Surrogate-model predictions

compound  space group  system  method  remark  result
monoclinic gallium(III) oxide  -  Ca-Si pair ($\mathrm{Ca_{Ga}}$–$\mathrm{Si_{Ga}}$)  surrogate HSE06  -  binding energy E$_{b}$ (energy cost of separating the pair) for $\mathrm{Ca_{Ga}}$′ + $\mathrm{Si_{Ga}}^{•}$ -> ($\mathrm{Ca_{Ga}}$–$\mathrm{Si_{Ga}}$)$^{×}$ 0.56 eV
zinc-blende gallium arsenide  F-43m  Te–vacancy pair moving on the As sublattice, q=+4  ML-predicted HSE06  -  migration barrier 2.27 eV
anatase TiO2  I41/amd  Mg on Ti's site next to Nb on Ti's site  estimated HSE06  -  binding energy E$_{b}$ (energy cost of separating the pair) for $\mathrm{Mg_{Ti}}^{×}$ + $\mathrm{Nb_{Ti}}^{•}$ -> ($\mathrm{Mg_{Ti}}$–$\mathrm{Nb_{Ti}}$)$^{•}$ 0.12 eV
α-quartz silica  P3$_{2}$21  diffusion of interstitial H, q=-1  estimated r2SCAN  -  migration barrier 0.73 eV
monoclinic hafnia  P2$_{1}$/c  In-Be pair ($\mathrm{In_{Hf}}$–$\mathrm{Be_{i}}$)  ML-HSE06  shallow levels aren't counted  (2+/1+) defect level above the top of the valence band 0.07 eV
c-silicon  -  Sb-Co pair ($\mathrm{Sb_{Si}}$–$\mathrm{Co_{i}}$)  ML-predicted HSE06  shallow levels aren't counted  (1+/0) defect level above the top of the valence band 0.98 eV
hexagonal lanthana  -  C-Te pair ($\mathrm{C_{La}}$–$\mathrm{Te_{O}}$)  ML-predicted HSE06  -  binding energy E$_{b}$ (energy cost of separating the pair) for $\mathrm{C_{La}}^{•}$ + $\mathrm{Te_{O}}^{••}$ -> ($\mathrm{C_{La}}$–$\mathrm{Te_{O}}$)$^{•••}$ 2.2 eV
4H-silicon carbide  -  Cu-N pair ($\mathrm{Cu_{C}}$–$\mathrm{N_{C}}$)  ML-estimated HSE06  -  binding energy E$_{b}$ (energy cost of separating the pair) for $\mathrm{Cu_{C}}$′′′ + $\mathrm{N_{C}}^{•}$ -> ($\mathrm{Cu_{C}}$–$\mathrm{N_{C}}$)′′ 1.62 eV
zinc-blende indium phosphide  F-43m  K-vacancy pair ($\mathrm{K_{In}}$–$\mathrm{Va_{P}}$)  ML-HSE06  -  binding energy E$_{b}$ (energy cost of separating the pair) for neutral defects 2.58 eV
cubic diamond (carbon)  -  S-Co pair ($\mathrm{S_{C}}$–$\mathrm{Co_{i}}$)  ML-HSE06  -  binding energy E$_{b}$ (energy cost of separating the pair) for p-type limit, E$_{F}$ = E$_{v}$ -2.7 eV
InGaZnO4  P2/m  La on Ga's site next to O on Ga's site, an ordered alloy  ML-HSE06  -  binding energy E$_{b}$ (energy cost of separating the pair) for $\mathrm{La_{Ga}}^{×}$ + $\mathrm{O_{Ga}}^{••}$ -> ($\mathrm{La_{Ga}}$–$\mathrm{O_{Ga}}$)$^{••}$ 0.87 eV
diamond-cubic germanium  -  Ag-O pair ($\mathrm{Ag_{Ge}}$–$\mathrm{O_{i}}$)  ML-HSE06  -  binding energy E$_{b}$ (energy cost of separating the pair) for E$_{F}$ = E$_{v}$ + E$_{g}$/2 0.41 eV
wurtzite GaN  P63mc  interstitial H next to interstitial O  ML-HSE06  -  binding energy E$_{b}$ (energy cost of separating the pair) for $\mathrm{H_{i}}^{•}$ + $\mathrm{O_{i}}$′′ -> ($\mathrm{H_{i}}$–$\mathrm{O_{i}}$)′ 2.1 eV
CuAu-I ordered In$_{0.5}$Ga$_{0.5}$As  P-4m2  Ti-Cu pair ($\mathrm{Ti_{Ga}}$–$\mathrm{Cu_{i}}$), compositionally ordered alloy  surrogate HSE06  -  binding energy E$_{b}$ (energy cost of separating the pair) for $\mathrm{Ti_{Ga}}^{•}$ + $\mathrm{Cu_{i}}^{•}$ -> ($\mathrm{Ti_{Ga}}$–$\mathrm{Cu_{i}}$)$^{••}$ -0.21 eV
cubic indium(III) oxide  -  As-N pair ($\mathrm{As_{O}}$–$\mathrm{N_{O}}$)  surrogate HSE06  -  binding energy E$_{b}$ (energy cost of separating the pair) for $\mathrm{As_{O}}^{•••}$ + $\mathrm{N_{O}}^{••}$ -> ($\mathrm{As_{O}}$–$\mathrm{N_{O}}$)$^{•••••}$ 1.27 eV
zinc-blende ZnS  -  Ti-O pair ($\mathrm{Ti_{Zn}}$–$\mathrm{O_{i}}$)  ML-predicted HSE06  -  binding energy E$_{b}$ (energy cost of separating the pair) for p-type limit, E$_{F}$ = E$_{v}$ 0.26 eV
monoclinic zirconium dioxide  P2$_{1}$/c  diffusion of interstitial Mo, q=+4  surrogate r2SCAN  -  migration barrier 2.32 eV
zinc-blende boron arsenide  F-43m  diffusion of interstitial Si, q=0  ML-estimated r2SCAN  -  migration barrier 1.28 eV
BN  F-43m  C on B's site next to W on B's site  estimated HSE06  shallow levels aren't counted  (4+/3+) defect level above the top of the valence band 0.77 eV
theta-aluminum oxide  -  P-F pair ($\mathrm{P_{Al}}$–$\mathrm{F_{i}}$)  ML-estimated HSE06  -  binding energy E$_{b}$ (energy cost of separating the pair) for $\mathrm{P_{Al}}$′′ + $\mathrm{F_{i}}$′ -> ($\mathrm{P_{Al}}$–$\mathrm{F_{i}}$)′′′ -0.44 eV
cubic yttria  Ia-3  Ca-Zn pair ($\mathrm{Ca_{Y}}$–$\mathrm{Zn_{Y}}$)  ML-HSE06  -  binding energy E$_{b}$ (energy cost of separating the pair) for $\mathrm{Ca_{Y}}^{×}$ + $\mathrm{Zn_{Y}}^{•}$ -> ($\mathrm{Ca_{Y}}$–$\mathrm{Zn_{Y}}$)$^{•}$ 0.86 eV
molybdenite (molybdenum disulphide)  P6$_{3}$/mmc  In-N pair ($\mathrm{In_{Mo}}$–$\mathrm{N_{S}}$)  ML-estimated HSE06  -  binding energy E$_{b}$ (energy cost of separating the pair) for $\mathrm{In_{Mo}}$′ + $\mathrm{N_{S}}$′ -> ($\mathrm{In_{Mo}}$–$\mathrm{N_{S}}$)′′ -0.06 eV
sinoite (disilicon dinitride oxide)  -  Hf-Li pair ($\mathrm{Hf_{Si}}$–$\mathrm{Li_{Si}}$)  ML-estimated HSE06  shallow levels aren't counted  (0/1-) defect level above the top of the valence band 1.26 eV
w-aluminum nitride  -  Ba-Sc pair ($\mathrm{Ba_{Al}}$–$\mathrm{Sc_{Al}}$)  surrogate HSE06  -  binding energy E$_{b}$ (energy cost of separating the pair) for $\mathrm{Ba_{Al}}^{×}$ + $\mathrm{Sc_{Al}}^{×}$ -> ($\mathrm{Ba_{Al}}$–$\mathrm{Sc_{Al}}$)$^{×}$ 0.13 eV